Properties predicted by machine learning for possibly hypothetical materials (not simulated directly)

Compound; Method; Remark; Young's modulus [GPa]
amorphous Sn63In31Ga6 oxide; ML-r2SCAN+rVV10; a learned potential made the glass; 122